Estimates, from a fitted model

Answer: the room-temperature ML-estimated Debye temperature Θ_D of ZrAs1.58Se0.3861S0.0039 is 375 K.

Answer: the room-temperature ML-estimated Debye temperature Θ_D of Nb5P0.7B2.3 is 527 K.

Answer: the room-temperature ML-estimated Debye temperature Θ_D of DyMgNi3PtTa6 is 244 K.

Answer: the room-temperature ML-estimated Debye temperature Θ_D of Ta1.0197F0.0103Se2 is 222 K.